Predictions of a model fitted to DFT.

- a-Si0.77Ta0.23Ox: ML-r2SCAN with HSE06's shift (remark: a learned potential made the glass; this method failed a lab check) predicted E_Tauc 5.5 eV
- a-As0.58Sb0.21S0.21: ML-r2SCAN with HSE06's shift (remark: a learned potential made the glass; this method failed a lab check) predicted E_Tauc 0.8 eV
- a-Ge0.28Si0.26La0.26Ti0.2O1.87: ML-r2SCAN with HSE06's shift (remark: a learned potential made the glass; this method failed a lab check) predicted E_Tauc 4.7 eV
- a-In0.53Al0.24Sn0.23O1.61: ML-r2SCAN with HSE06's shift (remark: a learned potential made the glass; this method failed a lab check) predicted E_Tauc 2.5 eV